A fitted model's guesses for materials that may not exist.

Sr2Tm2InOF11 (C2/c), (001) surface, from the bulk band edges by ML-HSE (remark: 4f levels left out) => ionization energy 8.15 eV
TlGaI₄ (P2₁/c, monoclinic), (001) surface, from the bulk band edges by ML-HSE => ionization energy 6.84 eV
RbLiCuBr₃ (Imm2, orthorhombic), (100) surface, from the bulk band edges by ML-HSE => ionization energy 5.52 eV
C5H10ClNO (P-1), (-131) surface, from the bulk band edges by ML-HSE => ionization energy 6.82 eV
Ge (Pm-3n), (100) surface, from the bulk band edges by ML-HSE => ionization energy 5.14 eV
As6O6S2 (P-1), (11-3) surface, from the bulk band edges by ML-HSE => ionization energy 6.03 eV
CsNa₂AgGe₂O₆ (Pna2₁, orthorhombic), (110) surface, from the bulk band edges by ML-r²SCAN => ionization energy 4.36 eV
Fe₄W₂O₉ (C2/c, monoclinic), (201̄) surface, from the bulk band edges by ML-r²SCAN+U => ionization energy 4.88 eV
LiAg₂AsO₄ (P4̄2c, tetragonal), (101) surface, from the bulk band edges by ML-HSE => ionization energy 6.37 eV
NaInS2 (R-3m), (0001) surface, from the bulk band edges by ML-HSE => ionization energy 3.72 eV
CsSeCP (Pnma, orthorhombic), (010) surface, from the bulk band edges by ML-r²SCAN+rVV10 => ionization energy 4.81 eV
Ba₃Ga₂As₄ (C2/c, monoclinic), (110) surface, from the bulk band edges by ML-r²SCAN+rVV10 => ionization energy 3.29 eV
ZnCl₂·3H₂O (P1̄, triclinic), (102̄) surface, from the bulk band edges by ML-r²SCAN => ionization energy 7.62 eV
Na₃AlSe₃ (C2/c, monoclinic), (001) surface, from the bulk band edges by ML-r²SCAN => ionization energy 5.01 eV
Bi₂Hf₃₁Ti₁₁O₈₈ (P1, triclinic), (111̄) surface, from the bulk band edges by ML-HSE => ionization energy 6.88 eV
YbWN₃ (P2₁/m, monoclinic), (101̄) surface, from the bulk band edges by ML-r²SCAN => ionization energy 5.16 eV
AlN (F4̄3m, cubic), (110) surface, from the bulk band edges by ML-r²SCAN => ionization energy 6.38 eV
SiGeO₄ (I4̄, tetragonal), (101) surface, from the bulk band edges by ML-HSE => ionization energy 10.63 eV
Ca3Tb2O6 (I4/mmm), (103) surface, from the bulk band edges by ML-r²SCAN (remark: 4f levels left out) => ionization energy 3.80 eV
As₂O₅ (Fdd2, orthorhombic), (010) surface, from the bulk band edges by ML-r²SCAN => ionization energy 10.32 eV
ZnGeN2 (I-42d), (110) surface, from the bulk band edges by ML-r²SCAN => ionization energy 6.20 eV
Cs4Fe2O5 (P21/c), (100) surface, from the bulk band edges by ML-HSE => ionization energy 3.38 eV
SiSe₂ (C2/c, monoclinic), (110) surface, from the bulk band edges by ML-HSE => ionization energy 6.35 eV
Li₄TeO₅ (I4/m, tetragonal), (001) surface, from the bulk band edges by ML-HSE => ionization energy 6.90 eV
NiP₁₀ (P1̄, triclinic), (120) surface, from the bulk band edges by ML-r²SCAN+rVV10 => ionization energy 5.26 eV
Pb₃Zn₃WO₆(PO₄)₂ (P321, trigonal), (101̄0) surface, from the bulk band edges by ML-HSE => ionization energy 7.52 eV
Sr₃TiO₅ (I4/mcm, tetragonal), (100) surface, from the bulk band edges by ML-HSE => ionization energy 3.21 eV
CuMoTeO₆ (P4̄2₁m, tetragonal), (110) surface, from the bulk band edges by ML-r²SCAN+U => ionization energy 7.23 eV
B₄TeO₈ (P4̄, tetragonal), (001) surface, from the bulk band edges by ML-HSE => ionization energy 7.56 eV
BaSb₈ (P1̄, triclinic), (011) surface, from the bulk band edges by ML-HSE => ionization energy 4.28 eV
Cu₂CdGeSe₃S (Cm, monoclinic), (010) surface, from the bulk band edges by ML-HSE => ionization energy 6.01 eV
Er2Hf4P4SO20 (Pma2), (100) surface, from the bulk band edges by ML-r²SCAN (remark: 4f levels left out) => ionization energy 6.82 eV